crystal, method, remark, work of separation W_sep [J m-2]
cubic PbTe(100) on rhombohedral InF3(0001), ML-r²SCAN+rVV10, this method failed a lab check, 0.56
cubic InAs(110) on tetragonal BaHI(001), ML-r²SCAN+rVV10, this method failed a lab check, 0.22
fcc Rh(111) on tetragonal YPO4(100), ML-r²SCAN+rVV10, this method failed a lab check, 0.98
tetragonal AlInAs2(100) [zincblende (110)] on tetragonal Ta2Si(211), ML-r²SCAN+rVV10, this method failed a lab check, 2.27
cubic Si(110) on cubic CsF(100), ML-r²SCAN+rVV10, this method failed a lab check, 0.38
cubic CoSi(100) on zinc-blende BeTe(110), ML-r²SCAN+rVV10, this method failed a lab check, 0.92
orthorhombic CsCuO(100) on monoclinic HfSe3(10-1), ML-r²SCAN+rVV10, this method failed a lab check, 0.56
fcc Al(110) on monoclinic La2Si2O7(001), ML-r²SCAN+rVV10, this method failed a lab check, 1.02
orthorhombic TiGe2(111) on BSbS4(100) [I-4], ML-r²SCAN+rVV10, this method failed a lab check, 0.62
hexagonal WSe2(0001) on orthorhombic BaTiO3(100), ML-r²SCAN+rVV10, this method failed a lab check, 0.46
Fm-3m CdO(100) on C2/c Bi2Se3O10(100), ML-r²SCAN+rVV10, this method failed a lab check, 0.59
cubic Cu3TaSe4(110) on CdSb-type ZnAs(010), ML-r²SCAN+rVV10, this method failed a lab check, 0.70
SiO2(100) [P41212] on cubic KHgF3(100), ML-r²SCAN+rVV10, this method failed a lab check, 2.40
C15 ScNi2(100) on tetragonal TiAl(001), ML-r²SCAN+rVV10, this method failed a lab check, 4.46
hexagonal CdS(10-10) on wurtzite-derived Zn2PN3(100), ML-r²SCAN+rVV10, this method failed a lab check, 0.75
Fm-3m ZrC(100) on Cm ScAl3N4(010) [wurtzite (11-20)], ML-r²SCAN+rVV10, this method failed a lab check, 1.42